Nb$_{2}$GeTe$_{4}$ in bilayer form by ML-r²SCAN+rVV10 (remark: this method failed a lab check) → reversible work of separation per unit interface area 0.328 J/m2
bilayer OTe2 by ML-r²SCAN+rVV10 (remark: this method failed a lab check) → reversible work of separation per unit interface area 0.379 J/m2
Ga$_{2}$Se$_{5}$ in bilayer form by ML-r²SCAN+rVV10 (remark: this method failed a lab check) → reversible work of separation per unit interface area 0.282 J/m2
Cd$_{2}$PO$_{2}$ in bilayer form by ML-r²SCAN+rVV10 (remark: this method failed a lab check) → reversible work of separation per unit interface area 0.385 J/m2